1. ZnGa4O7 (No. 15): ML-r2SCAN shifted to the HSE06 gap refractive index at long wavelengths 1.8
2. Rb4U3O8(PO4)2 (No. 14): ML-r2SCAN shifted to the HSE06 gap + SOC refractive index at long wavelengths 1.7
3. Fr4Na2Si6O15 (No. 15): ML-r2SCAN shifted to the HSE06 gap refractive index at long wavelengths 1.6
4. Rb3CeAc3Se8 (No. 166): ML-r2SCAN shifted to the HSE06 gap refractive index at long wavelengths 2.2
5. TiPdO(AsO4) (P-1): ML-r2SCAN shifted to the HSE06 gap refractive index at long wavelengths 2.4
6. Li3TcH6 (No. 36): ML-r2SCAN shifted to the HSE06 gap refractive index at long wavelengths 2.2
7. CrV5O12 (No. 1): ML-r2SCAN+U shifted to the HSE06 gap refractive index at long wavelengths 2.4
8. Li6La2Al3GaSe12 (P1): ML-r2SCAN+rVV10 shifted to the HSE06 gap refractive index at long wavelengths 2.3
9. RbAgTh2S4 (No. 8): ML-r2SCAN shifted to the HSE06 gap refractive index at long wavelengths 2.7
10. BaAl2Te4 (No. 182): ML-r2SCAN shifted to the HSE06 gap refractive index at long wavelengths 2.5
11. K2UO2F4 (C2/m): ML-r2SCAN+rVV10 shifted to the HSE06 gap refractive index at long wavelengths 1.57
12. Cs2Zr3P2CO12 (Cc): ML-r2SCAN shifted to the HSE06 gap refractive index at long wavelengths 1.8
13. K4Na3HgSb3 (P321): ML-r2SCAN+rVV10 shifted to the HSE06 gap refractive index at long wavelengths 2.8
14. NaInThCl6 (No. 163): ML-r2SCAN+rVV10 shifted to the HSE06 gap refractive index at long wavelengths 1.8
15. SbNSe2F6 (No. 12): ML-r2SCAN+rVV10 shifted to the HSE06 gap refractive index at long wavelengths 1.9
16. Sr4BiV6MoO22 (No. 1): ML-r2SCAN shifted to the HSE06 gap refractive index at long wavelengths 2.2
17. Ra3WO6 (No. 205): ML-r2SCAN shifted to the HSE06 gap refractive index at long wavelengths 2.0
18. CH3CsN2O (Pbca): ML-r2SCAN+rVV10 shifted to the HSE06 gap refractive index at long wavelengths 1.7
19. La4N2Te2Se (No. 12): ML-r2SCAN+rVV10 shifted to the HSE06 gap refractive index at long wavelengths 2.8
20. Nb3Se8I4 (P2/m): ML-r2SCAN+rVV10 shifted to the HSE06 gap refractive index at long wavelengths 2.8
21. C4H16Cl4CuN6 (No. 15): ML-r2SCAN+rVV10 shifted to the HSE06 gap refractive index at long wavelengths 1.7
22. C10H4Ba2O9 (No. 15): ML-r2SCAN+rVV10 shifted to the HSE06 gap refractive index at long wavelengths 1.8
23. CsBaCoH6 (No. 216): ML-r2SCAN shifted to the HSE06 gap refractive index at long wavelengths 1.8
24. LiBiBr4 (No. 10): ML-r2SCAN+rVV10 shifted to the HSE06 gap refractive index at long wavelengths 2.2
25. Ag3Y3PuO8 (No. 166): ML-r2SCAN shifted to the HSE06 gap refractive index at long wavelengths 1.9
26. CaZrBr6 (No. 12): ML-r2SCAN+rVV10 shifted to the HSE06 gap refractive index at long wavelengths 2.0
27. Rb2Ba2SrPo6Ge2 (No. 83): ML-r2SCAN shifted to the HSE06 gap refractive index at long wavelengths 2.9
28. BaSr3Cu8(GaO3)8 (P222): ML-r2SCAN shifted to the HSE06 gap refractive index at long wavelengths 1.9
29. C3H9IN4O7 (No. 2): ML-r2SCAN+rVV10 shifted to the HSE06 gap refractive index at long wavelengths 1.7
30. Tl2TcI4Br2 (No. 12): ML-r2SCAN+rVV10 shifted to the HSE06 gap refractive index at long wavelengths 2.6
31. RbBi2WF8 (No. 12): ML-r2SCAN+U shifted to the HSE06 gap refractive index at long wavelengths 1.9
32. K2RbSrBr5 (No. 134): ML-r2SCAN+rVV10 shifted to the HSE06 gap refractive index at long wavelengths 1.7